Estimates from a network trained on simulations for real and hypothetical materials (not first-principles results)

When TiN(001) on YOF(0001) (rhombohedral oxyfluoride structure) is calculated with ML-r2SCAN+rVV10 with HSE06 band edges, the E_c − E_F at the interface is 1.46 eV.
We ran ML-r²SCAN on the Ni2B–Cd2SeTe(001) interface and found that its specific interface energy γ_i is 1.45 J m⁻².
We ran ML-DD-RSH-CAM with spin-orbit coupling on rhombohedral LuYO3 (R3c, #161) and found that its predicted VBM–CBM gap is 7.39 eV.
We ran ML-r2SCAN+rVV10 on the ZrSiSe/monolayer SnSe contact and found that its work of separation without relaxation is 0.38 J m⁻².
When a Vac_O center in orthorhombic BaAc2B4O10 (Amm2, #38) is calculated with ML-DD-RSH-CAM (remark: further charges may be stable), the (0/1+) charge transition level above the VBM is 5.60 eV.
We ran ML-HSE06 + spin-orbit coupling on GaAs0.1875Sb0.8125/AlAs0.4375P0.5625 on GaAs(110) (remark: this method failed a lab check) and found that its conduction band step from GaAs0.1875Sb0.8125 to AlAs0.4375P0.5625 is 0.01 eV.
When tetragonal Ba12Gd3Hf2Ti6Nb (P4mm, #99) is calculated with ML-r²SCAN, the enthalpy of formation is 0.15 eV/atom.
When tetragonal Ni2AgPt (P4/mmm, #123) is calculated with ML-r²SCAN, the plasma frequency is 6.07 eV.
When the interface of In0.625Al0.375As0.375P0.625 with In0.4375Ga0.5625As0.8125Sb0.1875, strained to InP (001) is calculated with ML-HSE06 + spin-orbit coupling (remark: this method failed a lab check), the valence band step from In0.4375Ga0.5625As0.8125Sb0.1875 to In0.625Al0.375As0.375P0.625 is -0.62 eV.
We ran ML-r2SCAN and r2SCAN+rVV10 on trigonal BaPaTaO6 (P-31c, #163) and found that its ε_∞ is 3.72.
When the (100) surface of tetragonal Be9Nb6Ga2Au2O28 (P42/nnm, #134) (from the bulk band edges) is calculated with ML-r²SCAN, the ionization potential is 5.94 eV.
We ran ML-r²SCAN on orthorhombic CaMgSn2 (Pnma, #62) and found that its predicted VBM–CBM gap is 0.00 eV.
We ran ML-r2SCAN+rVV10 on Nb–Ge–S glass (58 at.% Nb, 20 at.% Ge and 22 at.% S) (remark: a learned potential made the glass) and found that its tensile modulus is 137 GPa.
When the (10-1) surface of monoclinic CaLaN4 (C2, #5) is calculated with ML-r²SCAN, the H adsorption energy (r2SCAN) is -0.07 eV.
When a Pt(001) coating on ZnWO4(010) is calculated with ML-r2SCAN+rVV10 with HSE06 band edges, the E_c − E_F at the interface is 1.19 eV.
We ran ML-r2SCAN on a learned potential's paths on P migration by the vacancy mechanism in BiTh2P2 (I4/mmm) (path: the easiest) and found that its E_mig is 1.63 eV.
We ran ML-HSE06 on orthorhombic LaBiAl2O6 (Imm2, #44) and found that its predicted VBM–CBM gap is 4.51 eV.
When SiPZnOx glass (Si:P:Zn = 46:38:16) is calculated with ML-r2SCAN+rVV10 (remark: a learned potential made the glass), the density is 2.61 g/cm^3.
We ran ML-r²SCAN on orthorhombic BaPd5Sb2 (Immm, #71) and found that its predicted VBM–CBM gap is 0.00 eV.
When amorphous W17Si6Se77 is calculated with ML-r²SCAN (remark: a learned potential made the glass), the low-frequency dielectric constant is 9.4.
We ran ML-r2SCAN+rVV10 on hexagonal SrAgP (P-62m, #189) and found that its modulus of elasticity in shear is 39.4 GPa.
When rhombohedral Li2HgZnF6 (R3, #146) is calculated with ML-r2SCAN+U, the average electron effective mass is 0.62 m₀.
We ran ML-r²SCAN on Mn in dilute solid solution in face-centered cubic platinum and found that its enthalpy of dissolution of the solute from its elemental form is -2.15 eV.
We ran ML-r²SCAN on amorphous In43Ag33Ga24 oxide (remark: a learned potential made the glass) and found that its low-frequency dielectric constant is 15.5.